Learned estimates of DFT results for possibly hypothetical materials (not calculations).

With ML-DFT-r2SCAN, we obtain for B4Mn2Ta (#71) a predicted band-gap energy of 0.00 eV.
Calculations on Be3N4W (#1) with ML-DFT-r2SCAN yield a predicted band-gap energy of 2.93 eV.
With ML-DFT-r2SCAN, we obtain for Au16GaLu2Sc2Si6 (#65) a predicted band-gap energy of 0.00 eV.
Calculations on La4OPd6SnZn6 (#10) with ML-DFT-r2SCAN yield a predicted band-gap energy of 0.00 eV.
Calculations on CoNi3RuSc8Zn2 (#113) with ML-DFT-r2SCAN yield a predicted band-gap energy of 0.00 eV.
Calculations on Cr5NO2 (#15) with ML-DFT-r2SCAN yield a predicted band-gap energy of 0.00 eV.
Calculations on NiSn2Y2 (#12) with ML-DFT-r2SCAN yield a predicted band-gap energy of 0.00 eV.
With ML-DFT-r2SCAN, we obtain for CrTe4Zr (#10) a predicted band-gap energy of 0.00 eV.